Machine-learning estimates, not calculations

At the estimated r²SCAN+rVV10 level, SrNbO3(010)/Ba3MgNb2O9(01-11) (remark: this method failed a lab check: work of separation) shows an ideal work of separation (W_sep) of 2.96 J/m^2.
According to estimated r²SCAN+rVV10, SnSb2Te4(0001)/Rb2TeCl6(100) has an ideal work of separation (W_sep) of 0.16 J/m^2.